Calculated results with some random noise added

Compound	Symmetry	Case	Functional	Remark	Result
zircon (ZrSiO4)	-	Si vacancy	approximate HSE06	v_Si(0) can rearrange into a lower defect; the host may rearrange around v_Si(0); the host may rearrange around v_Si(-1); v_Si can rearrange into a lower defect	ε(0/-1) referenced to the valence band edge 2.61 eV
bixbyite Y2O3	-	nearest-neighbour configuration of one N atom in place of a host O atom and Si occupying one Y site	approximate HSE06	-	+3/+2 level relative to the VBM 2.32 eV
zinc-blende GaAs	-	nearest-neighbor pair of the gallium vacancy and substitutional silicon on the arsenic sublattice	approximate HSE06	Si_As–v_Ga can rearrange into a lower defect	transition level above valence band (-2/-3) 1.04 eV
diamond cubic Si	-	zinc in place of one silicon atom	approximate HSE06	-	ε(-1/-2) referenced to the valence band edge 0.87 eV
zinc-blende InP	F-43m	O on P's site next to a vacancy of In	approximate HSE06	O_P–v_In can rearrange into a lower defect	transition level above valence band (0/-1) 0.54 eV
cubic diamond (C)	-	S substituting for C	approximate HSE06	-	thermodynamic +1/0 level above the valence band 4.09 eV
monoclinic HfO2	-	Sc substituting for Hf directly beside one Mg atom in place of a host Hf atom	approximate HSE06	the host may rearrange around Mg_Hf–Sc_Hf(+2); the host may rearrange around Mg_Hf–Sc_Hf(+1)	location of ε(+2/+1) above the valence band edge 0.56 eV
Si2N2O	Cmc21	F replacing an O atom	approximate HSE06	-	thermodynamic charge transition level (+1/-1) from the valence band 3.94 eV
monoclinic ZrO2	P21/c	first-neighbour pair formed by a vacancy on the O sublattice and a single Ge atom replacing Zr	approximate HSE06	-	energy of the 0/-1 transition above the valence band top 4.12 eV
hexagonal BN	-	first-neighbour pair formed by the N_B substitutional defect and one O atom in place of a host N atom	approximate HSE06	some electrons of N_B–O_N(-2) may be the host's own	-1/-2 charge-state transition energy above the VBM 5.03 eV
4H-silicon carbide	-	substitutional vanadium impurity at the Si site paired with a substitutional P impurity at the Si site	approximate HSE06	at or just beyond a band edge in HSE06	(0/1-) thermodynamic transition level above the valence band edge 3 eV
α-quartz SiO2	-	Zr at a Si site beside a Sn atom occupying a Si site	approximate HSE06	the host may rearrange around Sn_Si–Zr_Si(-1)	transition level for 0/-1 relative to the VBM 6.41 eV